crystal & method & remark & total dielectric constant (electronic + ionic) \\
\hline
a-Ta₂O₅–SiO₂–Al₂O₃–TiO₂ (42.7 mol% Ta₂O₅, 38.2 mol% SiO₂, 9.9 mol% Al₂O₃, 9.2 mol% TiO₂) & ML-r²SCAN & a learned potential made the glass & 11.5 \\
a-ZrO₂–TiO₂–P₂O₅ (78.1 mol% ZrO₂, 15 mol% TiO₂, 7 mol% P₂O₅) & ML-r²SCAN & a learned potential made the glass & 20.2 \\
a-In₂O₃–ZnO–SnO₂–Ga₂O₃ (56 mol% In₂O₃, 20.8 mol% ZnO, 19.2 mol% SnO₂, 4 mol% Ga₂O₃) & ML-r²SCAN & a learned potential made the glass & 15.6 \\
amorphous As14Ge10Se76 & ML-r²SCAN & a learned potential made the glass & 8.9 \\
a-SiO₂–P₂O₅–SnO₂ (78.9 mol% SiO₂, 11.1 mol% P₂O₅, 10 mol% SnO₂) & ML-r²SCAN & a learned potential made the glass & 4.54 \\
a-Zr₀.₆₁La₀.₃₉O₀.₂₇N₁.₀₂ & ML-r²SCAN & a learned potential made the glass & 29.0 \\
amorphous Pb82B11Al7 oxide & ML-r²SCAN & a learned potential made the glass & 18.2 \\
a-SiO₂–ZrO₂–La₂O₃ (47.1 mol% SiO₂, 37.9 mol% ZrO₂, 14.9 mol% La₂O₃) & ML-r²SCAN & a learned potential made the glass & 14.6 \\